In place of calculations or measurements, all entries below give a machine-learned model's estimate of what the named method would yield. Some random noise has been added.

ML-predicted r2SCAN meta-GGA puts the relaxed work of separation (impurity left on the energetically preferred surface) for the interface between CoAl(110) and rhombohedral MoB2-structured MoB2(10-14) containing an amount of H equivalent to 1/4 ML (remark: not checked against measurements) at 2.38 J m⁻².
This section concerns the Nb_i defect at the interface that Si(001) forms with Ir (remark: an idealized interface), whose bulk-to-interface segregation energy in ML-predicted r2SCAN meta-GGA is -2.6 eV.
Method: ML-predicted r2SCAN meta-GGA; property: work of adhesion (energy per area to part the interface into relaxed surfaces, leaving the impurity where the energy is lower); structure: Na(110) on ZrO2(111) (baddeleyite type) with 1.1e15 N atoms per square centimetre where the two meet (remark: not checked against measurements); value: 0.4 J m⁻².
In the ML-predicted r2SCAN meta-GGA description of the B_i defect at the buried interface of LaSi-covered Ge(110) (remark: an idealized interface), the best-site segregation energy (interface minus semiconductor interior) is about -1.90 eV.
